Properties predicted by machine learning for known or invented materials (not first-principles results):

Crystal; Symmetry; Method; Remark; Minimum lattice thermal conductivity κ_min [W m-1 K-1]
Al3PtRu2; Cmmm, no. 65; ML-DFT-r2SCAN; probably metallic, and in good metals electrons carry most of the heat; 1.34
Pd3MgCa2Sb4; P-4m2, no. 115; ML-DFT-r2SCAN; probably metallic, and in good metals electrons carry most of the heat; 0.496
La2Rh3Ga; R-3m; ML-DFT-r2SCAN; probably metallic, and in good metals electrons carry most of the heat; 0.653
AlAgGeO4; I-4, no. 82; ML-DFT-r2SCAN; -; 0.93
Li6Cu4Ni3As3Rh8; Pmm2, no. 25; ML-DFT-r2SCAN; probably metallic, and in good metals electrons carry most of the heat; 1.13
PdCu3S2; P1, no. 1; ML-DFT-r2SCAN; probably metallic, and in good metals electrons carry most of the heat; 0.731
Mg2Ni4Rh3; P-62m, no. 189; ML-DFT-r2SCAN; probably metallic, and in good metals electrons carry most of the heat; 1.15
sodium calcium phosphate; Pnma, no. 62; ML-r2SCAN+U; -; 1.43
CrMgCa2N4; Pmn21, no. 31; ML-DFT-r2SCAN; -; 1.27
Y2GeTe4; Fd-3m, no. 227; ML-r2SCAN+rVV10; -; 0.292
Ti3PdLa2Si4; P-4m2, no. 115; ML-DFT-r2SCAN; probably metallic, and in good metals electrons carry most of the heat; 0.95
GdPtZn; P-62m; ML-DFT-r2SCAN; probably metallic, and in good metals electrons carry most of the heat; 0.535